ML-r2SCAN+rVV10 with HSE06 band edges predicts that monolayer BiOI on graphite (remark: this method failed a lab check) has an electron barrier height of -0.15 eV.

ML-r2SCAN+rVV10 with HSE06 band edges gives the ML PdSe2/Au(111) interface (remark: this method failed a lab check) an electron barrier height of 0.87 eV.

ML-r2SCAN+rVV10 with HSE06 band edges gives the ML WS2/VTe2 interface (remark: this method failed a lab check) an electron barrier height of 1.06 eV.

ML-r2SCAN+rVV10 with HSE06 band edges predicts that monolayer BiOI on Ag(100) (remark: this method failed a lab check) has an electron barrier height of -0.57 eV.